Rough figures, taken from calculations and perturbed at random.

With the approximate DFT-r2SCAN functional, the transition level above valence band (+3/+2) for the C_Al–Mg_Al pair in α-Al2O3 (No. 167) works out to -0.5 eV.
Estimated binding energy (positive if they attract) (v_Ge(-1) + H_i(-1) → v_Ge–H_i(-2)) for a vacancy of Ge next to interstitial H in zinc-blende SiGe (F-43m, an ordered alloy) (remark: v_Ge–H_i(-2) can rearrange into a lower defect; v_Ge(-1) can rearrange into a lower defect) (approximate DFT-HSE06): about 1.35 eV.
The predicted upper bound on the migration barrier (in all three dimensions) for Ar migration by the interstitial mechanism in La2O3 (P-3m1, hexagonal, charge 0), using approximate DFT-r2SCAN, is about 2.29 eV.
According to approximate r2SCAN+rVV10 with HSE06 band edges, the electron barrier from the lower sheet into the upper for HfSSe on PtTeS equals about 0.40 eV.
The value we adopt for the approximate r2SCAN+rVV10 with HSE06 band edges electron barrier from the lower sheet into the upper of a HfSeS/Mo0.75W0.25S2 van der Waals heterostructure is -0.8 eV.
This section concerns the Mg_Si–O_i pair in beta-Si3N4 (remark: Mg_Si–O_i(+1) can rearrange into a lower defect; Mg_Si–O_i can rearrange into a lower defect), whose binding energy (positive if they attract) (Fermi level at the valence band's top) in approximate DFT-HSE06 is about 1.45 eV.
Property: metastable transition level above valence band (0/-1); system: Sn on Hf's site next to interstitial H in monoclinic HfO2 (P21/c); approximate DFT-HSE06 value: 3.61 eV.
Based on approximate r2SCAN+rVV10, the work of separation for the orthorhombic zirconium monosilicide (010)/rock-salt nickel oxide (100) interface (remark: this method failed a lab check: work of separation) is estimated at about 1.6 J/m².
Estimated unrelaxed work of separation for crystalline Ta3Lu deposited on hafnium oxide (remark: a learned potential made the glass) (approximate DFT-r2SCAN): 4.16 J/m².
Estimated transition level above valence band (0/-1) for Si on Hf's site next to a vacancy of Hf in HfSiO4 (I41/amd) (approximate DFT-HSE06): 1.45 eV.
Here the hole barrier for the interface between HfNi2Ga and InAlAs2 (001) (remark: this method failed its lab check) is given by approximate r2SCAN with HSE06 band edges as about 1.2 eV.
Here the electron barrier from the first layer into the second for an aluminum arsenide/Zn0.1875Mg0.8125S heterostructure (substrate: Ge(110)) (remark: this method failed a lab check: barrier for electrons) is given by approximate HSE06 + SOC as 0.2 eV.
The approximate DFT-HSE06 result for the binding energy (positive if they attract) (between neutral defects) of the F_S–W_Mo pair in 2H-MoS2 (No. 194) is -0.12 eV.
Approximate DFT-r2SCAN | carbon diffusing interstitially in cubic Y2O3 (No. 206, bixbyite, 2- charge state) | upper bound on the migration barrier (in all three dimensions) | 1.99 eV
Using approximate HSE06 (Ansatz, on a learned potential's structure, coarse mesh), we find that the segregation energy per defect for a Σ5(310) grain boundary in Mo with S in hole 1 and S in hole 3 is about -2.61 eV.
This section concerns a lanthanum aluminate/BiAlO3 heterostructure (substrate: LSAT(001)), whose hole barrier from the first layer into the second in approximate dielectric-dependent hybrid + SOC is -0.56 eV.
The approximate DFT-HSE06 value of the binding energy (positive if they attract) (between neutral defects) for Ti on In's site next to interstitial H in bixbyite In2O3 (Ia-3) is -0.22 eV.
